Estimates, from a fitted model

# ML-estimated melting point [K]
manganese iridium silicide (MnIrSi): 1695
titanium niobium oxide (Ti0.66Nb0.34O0.0021): 1763
niobium bismuth chloride (NbBiCl8): 537
Sb2Ir3STe: 1502
potassium strontium fluoride (KSrF3): 1372
O6SiTi2: 1847
ScI3: 1009
lithium hafnium oxide (Li8HfO6): 1602
Y-Ru compound YRu2: 2009
Co-Ga compound Co13Ga9: 1234
scandium gallium telluride (ScGaTe3): 1192
manganese silver bromide (MnAgBr3): 723
CaCu2Se4Hg: 1048
cubic terbium boride (TbB) (Pm-3m, cubic): 1909
rubidium strontium chloride (RbSrCl3): 1031
HoS0.99O0.01: 2554
sodium tin oxide (Na8SnO6): 1362
Nb-Al compound NbAl: 2114
cesium terbium iodide (Cs3TbI6): 992
Tl2Ba2TeI10: 721
rubidium technetium sulfide (RbTcS4): 864
Y-In-Cu compound YInCu4: 1239
Cs-Rb compound Cs0.6Rb1.4: 324
tetragonal copper iodide (CuI2) (I41/acd, tetragonal): 637